Crystal  Space group  Functional  Magnitude of the spin polarisation P at the Fermi energy [%]
Mn2Rh3La  P4/nmm  ML-r²SCAN  1
MoOI2  C2/m  ML-r2SCAN+U  25